Estimates, from a fitted model

# ML-estimated volume per atom [Å³/atom]; ML-estimated formation enthalpy [eV per atom]
I2MoO12Rb2U | 17.40 -1.76
NpSi2 | 18.50 -0.46
CuRbTe3U | 32.7 -0.94
As3KSe12Th2 | 28.7 -0.83
MnO11Tl2U3 | 15.55 -2.75
H2LiO9S2U | 12.48 -1.94
Pu2Ge2Yb | 24.3 -0.78
LaUH4C2O8 | 11.10 -2.06